Estimates from a network trained on simulations (not simulated directly).

orthorhombic intermetallic Cs2PdBi2 (space group Cmcm) was studied in ML-r2SCAN+rVV10, where its electron effective mass equals 0.55 m0.
Within ML-r²SCAN, monoclinic K3HSe2O8 (tripotassium hydrogen diselenate) (space group C2/c) is found to have an electron effective mass of 0.63 m0.
Within ML-r2SCAN+rVV10, C9H12ClNO3Se (space group P-1) is found to have an electron effective mass of 5.5 m0.
Within ML-r2SCAN+rVV10, monoclinic intermetallic K4CuAgBi2 (space group C2/m) is found to have an electron effective mass of 0.33 m0.
Within ML-r²SCAN, SrPbMoO6 (space group P-31c) is found to have an electron effective mass of 0.87 m0.
Within ML-r²SCAN, monoclinic Y7O6F9 (space group C2) is found to have an electron effective mass of 1.66 m0.
monoclinic NdPO4 (neodymium phosphate) (space group P21/c) was studied in ML-r²SCAN, where its electron effective mass equals 1.74 m0.
Within ML-r2SCAN+U, monoclinic V2CaGe3O11 (space group C2/c) is found to have an electron effective mass of 6.1 m0.
rhombohedral sodium yttrium neptunium sulfide Na4Y3NpS8 (space group R-3m) was studied in ML-r²SCAN, where its electron effective mass equals 0.55 m0.
Within ML-r2SCAN+rVV10, without spin-orbit coupling, over all directions, monoclinic AlGaTeSe2 (space group Cc) is found to have an electron effective mass of 0.29 m0.
triclinic C18H13O3 (space group P-1) was studied in ML-r2SCAN+rVV10, where its electron effective mass equals 5.9 m0.
Within ML-r²SCAN, triclinic Zn15CaSi8O32 (space group P1) is found to have an electron effective mass of 0.42 m0.
Fe2CuGeBr8 (space group P6322) was studied in ML-r2SCAN+U+rVV10, where its electron effective mass equals 10.9 m0.
Within ML-r2SCAN, without spin-orbit coupling, over all directions, orthorhombic Zn2GeSiN4 (space group Pmn21) is found to have an electron effective mass of 0.267 m0.
Within ML-r²SCAN, tetragonal YCaSN (space group P4/mmm) is found to have an electron effective mass of 0.33 m0.
triclinic C16H28O2S2Si4 (space group P-1) was studied in ML-r2SCAN+U, where its electron effective mass equals 4.6 m0.
monoclinic Ge6H13FO5 (space group P21) was studied in ML-r2SCAN+rVV10, where its electron effective mass equals 1.54 m0.
triclinic C16H14ClNO4 (space group P-1) was studied in ML-r2SCAN+rVV10, where its electron effective mass equals 8.7 m0.
triclinic ZnFe2GeTeS3 (space group P1) (carriers: electrons) was studied in ML-HSE06 with spin-orbit coupling where it matters, over all directions, where its electron effective mass equals 2.32 m0.
Within ML-r²SCAN, monoclinic lithium silver vanadium oxide LiAg2VO4 (space group P2/c) is found to have an electron effective mass of 1.93 m0.
Within ML-r2SCAN+rVV10, monoclinic cesium scandium telluride CsScTe2 (space group C2/c) is found to have an electron effective mass of 1.59 m0.
rhombohedral Sr9Ba3Ge4S4 (space group R-3) was studied in ML-r2SCAN+rVV10, where its electron effective mass equals 0.44 m0.
Within ML-r²SCAN, BiGaCrO6 (space group P42nm) is found to have an electron effective mass of 5.6 m0.
Within ML-r²SCAN, triclinic calcium bismuth gallium oxide CaBi2Ga4O10 (space group P-1) is found to have an electron effective mass of 1.24 m0.
NdHoSeO2 (space group P-3m1) was studied in ML-r²SCAN, where its electron effective mass equals 0.65 m0.
monoclinic Zn2BO4Rb (space group P21) was studied in ML-r²SCAN, where its electron effective mass equals 0.44 m0.
CsCuFeF6 (space group P-1) was studied in ML-r2SCAN+U, where its electron effective mass equals 17.8 m0.
cubic NdOF (neodymium oxyfluoride) (space group F-43m) was studied in ML-r2SCAN+rVV10, where its electron effective mass equals 1.29 m0.
Within ML-r2SCAN+U, Rb3Mn5As6O24 (space group P21/c) is found to have an electron effective mass of 3.0 m0.
Within ML-r2SCAN+rVV10, without spin-orbit coupling, over all directions, orthorhombic Pb2GeO4 (lead orthogermanate) (space group Pnma) is found to have an electron effective mass of 0.69 m0.
triclinic Fe2Nb4ScPuO18 (space group P-1) was studied in ML-r2SCAN+U, where its electron effective mass equals 20.1 m0.
hexagonal YLaH2Cl4 (space group P-6m2) was studied in ML-r2SCAN+rVV10, where its electron effective mass equals 7.6 m0.